The numbers that follow are not calculations or measurements: all are machine-learned estimates of what the specified method would give. Some random noise has been added.

What does ML-estimated r2SCAN meta-GGA give for the segregation energy per atom (most stable interface position minus a position inside the semiconductor) of one Cu atom in an interstitial position at the junction of ScPt and SiGe(100) (remark: an idealized interface)? -1.4 eV.
For tungsten digermanide on silicon(110) with one Ti atom in an interstitial position at the interface (remark: an idealized interface), the interfacial dopant segregation energy expected from ML-estimated r2SCAN meta-GGA is about -1.64 eV.
This section concerns an extra Na atom between lattice sites attached to a dopant-vacancy complex of composition N4V in diamond cubic Si (Fd-3m), whose capture energy (drop in energy on adding one neutral interstitial to the neutral cluster) in ML-estimated HSE06 hybrid DFT is 3.27 eV.
Using ML-estimated HSE06 hybrid DFT, we find that the binding energy E<sub>b</sub> (positive = bound) for neutral pair from neutral constituents for chromium in an interstitial position complexed with molybdenum in an interstitial position in rutile titania (P4<sub>2</sub>/mnm, #136) is 0.5 eV.
For reference, the ML-estimated HSE06 hybrid DFT binding energy (positive if they attract) (between neutral defects) for Fe on Ge's site next to Zn on Ge's site in zinc-blende SiGe (F-43m, an ordered alloy) is 0.2 eV.
We consider Mn on Ge's site next to interstitial Au in zinc-blende SiGe (F-43m, an ordered alloy), for which the ML-estimated HSE06 hybrid DFT binding energy of the complex for neutral pair from neutral constituents (energy released on pairing) is about 1.2 eV.
Estimated dopant segregation energy for S substituting for Si at the interface of SiGe(100) with an overlayer of lanthanum monogermanide (relaxed from COD 7222537) (remark: an idealized interface) (ML-estimated r2SCAN meta-GGA): -2.54 eV.
ML-estimated HSE06 hybrid DFT puts the interstitial detachment energy (cost of moving the added interstitial far from the cluster, all species neutral) for diamond cubic Si (Fd-3m) containing an interstitial W atom attached to the B3V complex at 4.14 eV.
In ML-estimated r2SCAN+rVV10, the work of separation (relaxed separated slabs minus the joined interface, per unit area, with the impurity on its preferred side) associated with the osmium(0001)-on-B-terminated niobium diboride (0001) interface carrying 6.9e14 H atoms per square centimetre (remark: this method has passed no lab check, and failed one on pairs that react) is 2.7 J/m^2.
Note on S on O's site next to Sr on In's site in InGaZnO4 (P2/m, an ordered alloy): E_bind (neutral defects, energy cost of separating the pair) with ML-estimated HSE06 hybrid DFT is 0.26 eV.
Within ML-estimated HSE06 hybrid DFT, the complex binding energy (isolated defects minus complex) for neutral pair from neutral constituents for the Cr–Ca complex (Cr_i–Ca_Ge) in Ge (germanium) comes to 1.93 eV.
When an interface holding 2.1 F atoms per square nanometre between cobalt(0001) and thorium dioxide (111) (remark: not checked against measurements) is treated with ML-estimated r2SCAN meta-GGA, the relaxed work of separation (cost per unit area of detaching the film, with the impurity on the more favourable face) is about 1.2 J/m^2.
